Estimates from a network trained on simulations for real and hypothetical materials (not first-principles results).

When C16H14CoN4O2Te2 [P-1] is calculated with ML-r²SCAN+rVV10, the predicted volume deformation potential of the minimum direct band gap is 0.39 eV. We ran ML-r²SCAN+rVV10 on triclinic K$_2$Sb$_4$S$_7$ [P$\bar{1}$, no. 2] and found that its predicted volume deformation potential of the minimum direct band gap is 1.49 eV. We ran ML-r²SCAN+rVV10 on trigonal Mg$_2$Si$_5$C$_5$O$_4$ [P3m1, no. 156] and found that its predicted volume deformation potential of the minimum direct band gap is -1.62 eV. We ran ML-r²SCAN on monoclinic niobium iron ruthenium antimonide Nb$_2$FeRuSb$_2$ [Pm, no. 6] and found that its predicted volume deformation potential of the minimum direct band gap is 0.15 eV. When tetragonal MoAlSbO$_6$ [P4$_2$nm, no. 102] is calculated with ML-r²SCAN, the predicted volume deformation potential of the minimum direct band gap is 0.46 eV. We ran ML-r²SCAN+rVV10 on tetragonal Al$_6$RbO$_2$N$_5$ [P$\bar{4}$m2, no. 115] and found that its predicted volume deformation potential of the minimum direct band gap is -5.24 eV. When In2AlAs3 [Cmc21] is calculated with ML-r²SCAN+rVV10, the predicted volume deformation potential of the minimum direct band gap is -6.39 eV. We ran ML-r²SCAN+U on monoclinic W$_3$CrLa$_2$Sr$_4$Ba$_2$O$_{18}$ [Pc, no. 7] and found that its predicted volume deformation potential of the minimum direct band gap is 1.27 eV. We ran ML-r²SCAN on tetragonal YAlP$_2$O$_8$ [I$\bar{4}$m2, no. 119] and found that its predicted volume deformation potential of the minimum direct band gap is -7.72 eV. When trigonal PtTi$_2$Th$_2$C$_6$N$_{10}$ [P$\bar{3}$1m, no. 162] is calculated with ML-r²SCAN, the predicted volume deformation potential of the minimum direct band gap is 0.39 eV. We ran ML-r²SCAN+rVV10 on Sb(CuO3)F [P2_1/m] and found that its predicted volume deformation potential of the minimum direct band gap is -0.24 eV. When C5H12MgN2O9 [P63mc] is calculated with ML-r²SCAN, the predicted volume deformation potential of the minimum direct band gap is 0.66 eV. We ran ML-r²SCAN+U on cubic zinc molybdenum oxide Zn$_6$MoO$_8$ [Pm$\bar{3}$, no. 200] and found that its predicted volume deformation potential of the minimum direct band gap is -0.20 eV. When triclinic CuTeF$_6$ [P$\bar{1}$, no. 2] is calculated with ML-r²SCAN, the predicted volume deformation potential of the minimum direct band gap is -0.11 eV. When monoclinic NaN$_2$HfF$_{11}$ [C2/m, no. 12] is calculated with ML-r²SCAN+U, the predicted volume deformation potential of the minimum direct band gap is 0.43 eV. When orthorhombic copper nickel oxide Cu$_3$NiO$_4$ [Pmm2, no. 25] is calculated with ML-r²SCAN, the predicted volume deformation potential of the minimum direct band gap is 0.10 eV. We ran ML-r²SCAN on monoclinic bismuth gallium aluminum oxide BiGa$_2$AlO$_6$ [C2/c, no. 15] and found that its predicted volume deformation potential of the minimum direct band gap is -0.31 eV. We ran ML-r²SCAN on cubic titanium platinum antimonide Ti$_3$Pt$_3$Sb$_4$ [I$\bar{4}$3d, no. 220] and found that its predicted volume deformation potential of the minimum direct band gap is -1.30 eV. When CdAl2F6 [C2/c] is calculated with ML-r²SCAN, the predicted volume deformation potential of the minimum direct band gap is -1.75 eV. When orthorhombic BeAsF$_7$ [Imma, no. 74] is calculated with ML-r²SCAN, the predicted volume deformation potential of the minimum direct band gap is 0.36 eV. We ran ML-r²SCAN on tetragonal CsBGe$_2$Sb$_4$ [I$\bar{4}$, no. 82] and found that its predicted volume deformation potential of the minimum direct band gap is -0.10 eV. We ran ML-r²SCAN+U on orthorhombic sodium cobalt aluminum oxide Na$_4$CoAlO$_5$ [Cmcm, no. 63] and found that its predicted volume deformation potential of the minimum direct band gap is -0.12 eV. When monoclinic barium indium zirconium oxide Ba$_4$In$_2$ZrO$_9$ [Pm, no. 6] is calculated with ML-r²SCAN, the predicted volume deformation potential of the minimum direct band gap is -4.53 eV. We ran ML-r²SCAN+U on hexagonal MnBaSi$_3$O$_9$ [P$\bar{6}$c2, no. 188] and found that its predicted volume deformation potential of the minimum direct band gap is -7.00 eV. When monoclinic B$_{10}$H$_6$I$_2$ [C2/m, no. 12] is calculated with ML-r²SCAN+rVV10, the predicted volume deformation potential of the minimum direct band gap is 0.84 eV. When triclinic Zr$_5$P$_{10}$Se$_{14}$O$_{21}$ [P1, no. 1] is calculated with ML-r²SCAN+rVV10, the predicted volume deformation potential of the minimum direct band gap is 0.71 eV. When Al6Zn3SiGe2O18 [R3m] is calculated with ML-r²SCAN+U, the predicted volume deformation potential of the minimum direct band gap is -6.93 eV. When tetragonal silver indium gallium selenide Ag$_2$InGaSe$_4$ [I$\bar{4}$, no. 82] is calculated with ML-r²SCAN+rVV10, the predicted volume deformation potential of the minimum direct band gap is -1.91 eV. We ran ML-r²SCAN on orthorhombic NbTlB$_2$O$_6$ [Pna2$_1$, no. 33] and found that its predicted volume deformation potential of the minimum direct band gap is 0.51 eV. We ran ML-r²SCAN on KZr2TaPb2SO10 [P1] and found that its predicted volume deformation potential of the minimum direct band gap is 1.14 eV.